Estimated by a model fitted to DFT

Crystal; Space group; Case; Theory; Result
WSe2; P63/mmc; Cr migration by the interstitial mechanism, bulk 2H, charge +3; ML-r2SCAN; long-range migration barrier 1.36 eV
Ga2O3; C2/m; +2 state of mobile interstitial Ag, β-phase; ML-r2SCAN; diffusion barrier 0.3 eV